Task: estimate the ML-hybrid DFT (HSE06) result for Ba₂BiScO₆ [Fm3̄m, no. 225].
Answer: electronic dielectric constant 4.37

Task: estimate the ML-hybrid DFT (HSE06) result for FeAlF₆ [R3̄, no. 148].
Answer: electronic dielectric constant 2.22